Surrogate-model predictions

{"compound": "α-Al2O3", "space_group": "R-3c, rhombohedral", "system": "(Ca_Al + Re_Al) complex", "method": "ML-predicted HSE06", "remark": "shallow levels aren't counted", "transition level below conduction band (+1/0) [eV]": 4.74}